Formula, Method, Remark, ΔE_c (insulator relative to the semiconductor) [eV]
a-CaN2/1L MoS2 interface, ML-r2SCAN with hybrid band edges, a learned potential made the glass; this method failed a lab check, 2.02